ML-r²SCAN gives orthorhombic lithium titanyl phosphate [Pnma] a lattice vibrational free energy at 200 K of 82 meV/atom.
ML-r²SCAN gives tetragonal CuGaInO₄ [P4₁22] a lattice vibrational free energy at 200 K of 54 meV/atom.
ML-r²SCAN predicts that Cu7Ni4Ge4Pd [Fmmm] has a lattice vibrational free energy at 200 K of 6 meV/atom.
ML-r²SCAN gives orthorhombic ScMoN₃ [Pmc2₁] a lattice vibrational free energy at 200 K of 68 meV/atom.
ML-r²SCAN gives monoclinic Bi₁₀W₃O₂₄ [C2] a lattice vibrational free energy at 200 K of 36 meV/atom.
ML-r²SCAN+U predicts that triclinic Sr₂MgU₂O₈ [P1̄] has a lattice vibrational free energy at 200 K of 41 meV/atom.
ML-r²SCAN+rVV10 gives trigonal Ba₂CaTe₃ [P3̄m1] a lattice vibrational free energy at 200 K of -23 meV/atom.
ML-r²SCAN predicts that orthorhombic PbHfS₃ [Pnma] has a lattice vibrational free energy at 200 K of 4 meV/atom.
ML-r²SCAN predicts that orthorhombic perovskite neodymium indate has a lattice vibrational free energy at 200 K of 41 meV/atom.
ML-r²SCAN gives monoclinic ZrAl₅Si₂Ag₅S₁₅ [C2] a lattice vibrational free energy at 200 K of 23 meV/atom.
ML-r²SCAN gives monoclinic copper diphosphide [P2₁/c] a lattice vibrational free energy at 200 K of 33 meV/atom.
ML-r²SCAN gives triclinic Rb₄Ba₂Cu₃AgTe₂S₆ [P1̄] a lattice vibrational free energy at 200 K of -11 meV/atom.
ML-r²SCAN predicts that cubic Au₇Ir [Fm3̄m] has a lattice vibrational free energy at 200 K of -26 meV/atom.
ML-r²SCAN+U gives tetragonal NaMnTeO₆ [P4₂nm] a lattice vibrational free energy at 200 K of 64 meV/atom.
ML-r²SCAN+U predicts that orthorhombic Sr₂MoO₄ [Cmce] has a lattice vibrational free energy at 200 K of 39 meV/atom.
ML-r²SCAN gives rhombohedral AgRu₃O₁₂ [R3c] a lattice vibrational free energy at 200 K of 42 meV/atom.
ML-r²SCAN gives rhombohedral Co₃In₂Te₂ [R3̄m] a lattice vibrational free energy at 200 K of -3 meV/atom.
ML-r²SCAN predicts that Ba7NaTm4Sb3O21 [Cmc21] has a lattice vibrational free energy at 200 K of 37 meV/atom.
ML-r²SCAN gives Cu3Si10Ni2 [I4/mcm] a lattice vibrational free energy at 200 K of 36 meV/atom.
ML-r²SCAN+rVV10 predicts that trigonal Ru₂P₂Se [P3̄m1] has a lattice vibrational free energy at 200 K of 29 meV/atom.
ML-r²SCAN gives orthorhombic BaLaAgSe₂S [Cmcm] a lattice vibrational free energy at 200 K of -10 meV/atom.
ML-r²SCAN+rVV10 predicts that orthorhombic BaGdAgTe₂Se [Cmcm] has a lattice vibrational free energy at 200 K of -21 meV/atom.
ML-r²SCAN+rVV10 gives hexagonal MnPd₆WSe₁₃ [P6̄m2] a lattice vibrational free energy at 200 K of 3 meV/atom.
ML-r²SCAN+rVV10 gives orthorhombic Rb₂LiTiAs₂ [Ibam] a lattice vibrational free energy at 200 K of 0 meV/atom.
ML-r²SCAN gives Bi3RhO7 [C2221] a lattice vibrational free energy at 200 K of 37 meV/atom.
ML-r²SCAN gives monoclinic Sc₂PtCl₄ [C2] a lattice vibrational free energy at 200 K of 11 meV/atom.
ML-r²SCAN+U gives double perovskite Ca₂FeTaO₆ a lattice vibrational free energy at 200 K of 53 meV/atom.
ML-r²SCAN+rVV10 predicts that hexagonal Rb₆NiSe₄ [P6₃mc] has a lattice vibrational free energy at 200 K of -26 meV/atom.
ML-r²SCAN predicts that Sm3InP [Pm-3m] has a lattice vibrational free energy at 200 K of -12 meV/atom.
ML-r²SCAN+rVV10 gives orthorhombic Sc₅SbSe₄ [Immm] a lattice vibrational free energy at 200 K of 5 meV/atom.
ML-r²SCAN gives V3SnN [P-4m2] a lattice vibrational free energy at 200 K of 34 meV/atom.
ML-r²SCAN+U predicts that orthorhombic Mn₃SiO₈ [Immm] has a lattice vibrational free energy at 200 K of 84 meV/atom.